Neural-network predictions for real and hypothetical materials (not simulated directly)

When tetragonal CuInS₂(110) covered by cubic Li₂S(111), lattice match 2 is calculated with ML-r2SCAN+rVV10, the interfacial dipole energy is -1.73 eV.